Machine-learning estimates for real and hypothetical materials (not calculations)

crystal  theory  remark  Schottky barrier Φ_n [eV]
ScGa/GaSb(100) stack  ML-r2SCAN with HSE06 band edges  this method failed a lab check  0.28
W on diamond(001)  ML-r2SCAN with HSE06 band edges  this method failed a lab check  4.18
HfSi2/ZnO(0001) stack  ML-r2SCAN with HSE06 band edges  this method failed a lab check  -0.87
YCu2/Si(111) stack  ML-r2SCAN with HSE06 band edges  this method failed a lab check  0.30
NbB2/AlN(000-1) stack  ML-r2SCAN with HSE06 band edges  this method failed a lab check  2.50
TiCu2Al/AlN(000-1) stack  ML-r2SCAN with HSE06 band edges  this method failed a lab check  2.32
AgZn/6H-SiC(000-1) stack  ML-r2SCAN with HSE06 band edges  this method failed a lab check  2.59
NiSb/ZnO(000-1) stack  ML-r2SCAN with HSE06 band edges  this method failed a lab check  0.39